Surrogate-model predictions

niobium arsenide (001) on Mo2GaC(0001) by estimated r²SCAN+rVV10 → work per unit area to separate the interface into two free surfaces 4.98 J m-2
Fm-3m ThSe(100) on Pnma SnSe(100) by estimated r²SCAN+rVV10 (remark: this method failed a lab check: work of separation) → work per unit area to separate the interface into two free surfaces 0.69 J m-2
sodium(110) on NbRuSb(110) by estimated r²SCAN+rVV10 (remark: this method failed a lab check: work of separation) → work per unit area to separate the interface into two free surfaces 1.37 J m-2
I41md TaAs(001) on I-42m Cu2CdGeTe4(110) by estimated r²SCAN+rVV10 (remark: this method failed a lab check: work of separation) → work per unit area to separate the interface into two free surfaces 2.75 J m-2
zirconium(0001)/polar orthorhombic hafnia-structured zirconia(100) by estimated r²SCAN+rVV10 (remark: this method failed a lab check: a work of adhesion's change between two substrates) → reversible work per unit area to separate the interface into two free surfaces 2.66 J m-2
indium(101)/molybdenum dioxide (100) by estimated r²SCAN+rVV10 (remark: this method has passed no lab check, and failed one on pairs that react) → reversible work per unit area to separate the interface into two free surfaces 0.84 J m-2
ruthenium(10-10) on cobalt disilicide (111) by estimated r²SCAN+rVV10 → work per unit area to separate the interface into two free surfaces 4.35 J m-2
ruthenium aluminide (110)/tantalum disilicide (0001) by estimated r²SCAN+rVV10 (remark: this method has passed no lab check, and failed one on pairs that react) → reversible work per unit area to separate the interface into two free surfaces 4.86 J m-2
ruthenium aluminide (110)/corundum-structured alumina(0001) by estimated r²SCAN+rVV10 (remark: this method failed a lab check: a work of adhesion's change between two substrates) → reversible work per unit area to separate the interface into two free surfaces 1.39 J m-2
R-3c ScBO3(10-11) on P4/mmm K2PtCl4(201) by estimated r²SCAN+rVV10 → work per unit area to separate the interface into two free surfaces 0.5 J m-2
tetragonal yttrium disilicide (001) on magnesium germanium phosphide (110) by estimated r²SCAN+rVV10 (remark: this method failed a lab check: work of separation) → work per unit area to separate the interface into two free surfaces 1.17 J m-2
CuPd(110)/bismuth oxychloride (001) by estimated r²SCAN+rVV10 (remark: this method failed a lab check: a work of adhesion's change between two substrates) → reversible work per unit area to separate the interface into two free surfaces 0.62 J m-2
bismuth(0001)/B-terminated magnesium diboride (0001) by estimated r²SCAN+rVV10 (remark: this method has passed no lab check, and failed one on pairs that react) → reversible work per unit area to separate the interface into two free surfaces 1.38 J m-2
palladium silicide (10-10) on titanium disilicide (001) [Cmcm] by estimated r²SCAN+rVV10 → work per unit area to separate the interface into two free surfaces 3.09 J m-2
Ce(001) on Re-ended ReB2(0001) (rhenium diboride structure) by estimated r²SCAN+rVV10 (remark: this method has passed no lab check, and failed one on pairs that react) → reversible work per unit area to separate the interface into two free surfaces 3.79 J m-2
fcc cobalt(111) on sodium bismuthate (0001) by estimated r²SCAN+rVV10 (remark: this method failed a lab check: work of separation) → work per unit area to separate the interface into two free surfaces 3.65 J m-2
Pnma Ir3Si4(100) on R-3m PdCoO2(01-15) by estimated r²SCAN+rVV10 → work per unit area to separate the interface into two free surfaces 3.97 J m-2
ZrW2(110) on tantalum arsenide (103) by estimated r²SCAN+rVV10 → work per unit area to separate the interface into two free surfaces 3.64 J m-2
zirconium monosilicide (010) on Cu2SiSe3(010) by estimated r²SCAN+rVV10 (remark: this method failed a lab check: work of separation) → work per unit area to separate the interface into two free surfaces 1.14 J m-2
tantalum nitride (10-10) [P-6m2] on Pd13Te3(100) by estimated r²SCAN+rVV10 → work per unit area to separate the interface into two free surfaces 1.76 J m-2
rhodium silicide (110) on Pd16S7(110) by estimated r²SCAN+rVV10 → work per unit area to separate the interface into two free surfaces 3.15 J m-2
ZrRu(110) on SmRh(100) by estimated r²SCAN+rVV10 → work per unit area to separate the interface into two free surfaces 4.12 J m-2
Nb4O5(201) on actinium(111) by estimated r²SCAN+rVV10 → work per unit area to separate the interface into two free surfaces 2.34 J m-2
Pt3Ge(101) on hafnium disulfide (0001) by estimated r²SCAN+rVV10 (remark: this method failed a lab check: work of separation) → work per unit area to separate the interface into two free surfaces 0.73 J m-2
Ca2PI(10-14) on magnesium oxide (100) by estimated r²SCAN+rVV10 → work per unit area to separate the interface into two free surfaces 0.48 J m-2
ZrRu(110) on cubic gallium nitride (110) by estimated r²SCAN+rVV10 (remark: this method failed a lab check: work of separation) → work per unit area to separate the interface into two free surfaces 3.86 J m-2
platinum diphosphide (110) on potassium tantalate (110) by estimated r²SCAN+rVV10 → work per unit area to separate the interface into two free surfaces 1.38 J m-2
LaCuO3(01-12) on Co2FeAl(110) by estimated r²SCAN+rVV10 → work per unit area to separate the interface into two free surfaces 4.51 J m-2
palladium monogermanide (101) on beryllium oxide (10-10) by estimated r²SCAN+rVV10 (remark: this method failed a lab check: work of separation) → work per unit area to separate the interface into two free surfaces 0.75 J m-2
tungsten ditelluride (001) on zinc metavanadate (001) by estimated r²SCAN+rVV10 (remark: this method failed a lab check: work of separation) → work per unit area to separate the interface into two free surfaces 0.21 J m-2
dysprosium dihydride (110) on molybdenum trioxide (100) by estimated r²SCAN+rVV10 (remark: this method failed a lab check: work of separation) → work per unit area to separate the interface into two free surfaces 2.56 J m-2
Pm-3m TbMg(110) on Pm-3m LaMg(110) by estimated r²SCAN+rVV10 → work per unit area to separate the interface into two free surfaces 1.78 J m-2